Surrogate-model predictions

| formula | symmetry | system | functional | remark | result |
|---|---|---|---|---|---|
| polar orthorhombic HfO2 | - | As replacing an O atom paired with a missing Hf atom | surrogate HSE06 | - | complex binding energy for total charge +3 7.91 eV |
| bixbyite In2O3 | Ia-3 | substitutional Mo on the In sublattice next to an extra, interstitial K atom | ML-HSE06 | - | stabilization energy of the pair in Mo_In(+2) + K_i(+1) → Mo_In–K_i(+3) -0.64 eV |
| wurtzite ZnO | - | fluorine at an oxygen site paired with a titanium atom occupying a zinc site | ML-HSE06 | - | binding energy associated with F_O(+1) + Ti_Zn(+2) → F_O–Ti_Zn(+3) -1.22 eV |
| monoclinic ZrO2 | - | Cl occupying one O site as a nearest neighbour of P at a site normally held by Zr | surrogate HSE06 | shallow levels aren't counted | energy of the 0/-2 transition below the conduction band bottom 0.65 eV |
| alpha-CaF2 | - | boron at a calcium site next to gallium replacing a calcium atom | surrogate HSE06 | - | binding energy evaluated at the conduction band's bottom 0.83 eV |
| bulk hexagonal BN | - | Li_B-Mg_B complex | estimated HSE06 | shallow levels aren't counted | ε(-2/-3) − E_V 4.5 eV |
| wurtzite AlN | - | Ga on N's site next to Mn on Al's site | ML-predicted HSE06 | - | binding energy (positive if they attract) (Fermi level at the conduction band's bottom) -0.65 eV |
| β-Ga2O3 | C2/m | Ba atom occupying a Ga site next to N on the O site | estimated HSE06 | - | complex binding energy, Ba_Ga(-1) + N_O(+1) → Ba_Ga–N_O(0) 0.58 eV |
| crystalline InGaZnO4, with Ga and Zn ordered in rows | - | Li on the In site next to W in place of one In atom | ML-estimated HSE06 | shallow levels aren't counted | ε(+1/0) − E_V 2.75 eV |
| 4H-SiC | P63mc | Ge_C substitutional defect paired with S at a site normally held by Si at nearest-neighbour distance | ML-estimated HSE06 | - | binding energy (positive if they attract) (Fermi level at mid-gap) 0.72 eV |
| wurtzite BeO | - | F_i interstitial beside C at a Be site | ML-predicted HSE06 | shallow levels aren't counted | location of ε(+2/+1) above the valence band edge 0.15 eV |
| ZnTe | F-43m | silicon in place of one zinc atom paired with a missing zinc atom | ML-HSE06 | shallow levels aren't counted | thermodynamic 0/-2 level above the valence band 1.8 eV |
| β-Si3N4 | - | complex of Ga replacing a Si atom and a Si_i interstitial | ML-estimated HSE06 | - | binding energy (positive if they attract) (Ga_Si(-1) + Si_i(+1) → Ga_Si–Si_i(0)) 0.91 eV |
| Al2O3 | - | interstitial Cr atom with charge +2, θ-phase | surrogate r2SCAN | - | diffusion barrier 0.93 eV |
| Ge | - | substitutional Ga on the Ge sublattice diffusing with a Ge vacancy carrying total charge -1, diamond-cubic | ML-r2SCAN | - | diffusion barrier 0.86 eV |
| zinc-blende GaP | F-43m | B on Ga's site next to C on Ga's site | ML-predicted HSE06 | shallow levels aren't counted | depth of the 0/-1 level below the CBM 0.6 eV |